## Ag5(VO4)Se (P4/nmm), (101) surface, from the bulk band edges
ML-r2SCAN results
ionization energy: 5.5 eV

## amorphous (Al₀.₈Sc₀.₂)₂O₃
ML-r2SCAN results
remark: a learned potential made the glass
static k value: 11

## BaSnO3/CaSnO3 on KNbO3(001)
an ML model of a dielectric-dependent hybrid with spin–orbit coupling results
remark: this method failed a lab check
Ec(second layer) - Ec(first layer): 1.0 eV

## interface between a-Al₂Si₂S₇ and 4H-SiC
ML-r2SCAN with hybrid band edges results
remark: a learned potential made the glass; this method failed a lab check
Ec(insulator) - Ec(semiconductor): 1.4 eV

## Ir(100)/single-layer Bi₂Te₃ contact
ML-r2SCAN+rVV10 results
unrelaxed work of separation W_sep: 2.9 J/m2

## Li2SiN2 (P21/c), (010) surface
ML-r2SCAN results
ionization energy: 4.1 eV

## HgAgI₂(010) surface (P1̄)
ML-r2SCAN+rVV10 results
ionization energy: 6.1 eV

## Pb₀.₅Ca₀.₅HfO₃/SrSnO₃ heterojunction on Sr₀.₅Pb₀.₅ZrO₃(001)
an ML model of a dielectric-dependent hybrid with spin–orbit coupling results
remark: this method failed a lab check
Ev(first layer) - Ev(second layer): 1.5 eV

## PaMg₂K₃Se₆ (C2/m)
ML-r2SCAN and r2SCAN+rVV10 results
static dielectric constant: 11

## IrCa₂N (P4/mmm)
ML-r2SCAN+rVV10 results
predicted VBM–CBM gap: 0.0 eV

## Ni₂Sr₂OSe₂F₂ (I4/mmm)
ML-r2SCAN and HSE06 results
static dielectric constant: 14

## amorphous S72Sc28 oxide
ML-r2SCAN results
remark: a learned potential made the glass
predicted band gap including tail states: 4.1 eV

## amorphous Si₂₃.₉Sc₉.₂La₆.₈O₃₇.₃N₂₂.₉
an ML model of a learned potential results
density ρ: 3.7 g cm⁻³

## K₂PdN₄O₁₂ (P2₁/c)
ML-r2SCAN results
bulk modulus B0: 17 GPa

## amorphous Si49Y28La23 oxide
ML-r2SCAN results
remark: a learned potential made the glass
energy of formation (E_form): -3.4 eV per atom

## Au₃Al/a-Al₂O₃, interfacial oxygen 7 nm⁻²
ML-r2SCAN results
remark: a learned potential made the glass; this method failed a lab check
effective work function (EWF): 5.5 eV